Output of a DFT surrogate for real and hypothetical materials (not simulated directly).

| formula | symmetry | theory | remark | top optical phonon [cm⁻¹] |
|---|---|---|---|---|
| Ir1 Mn2 Pd2 | Cmmm | ML-r2SCAN meta-GGA | without LO-TO splitting | 237 |
| AlV3NiO9 | C2/m | ML-r²SCAN+U | without LO-TO splitting | 936 |
| Ge2 Mn1 S3 | P$\bar{4}$2$_1$c | ML-r²SCAN+rVV10 | without LO-TO splitting | 339 |
| Bi3 Nb1 O7 | Cmcm | ML-r²SCANh | without LO-TO splitting | 808 |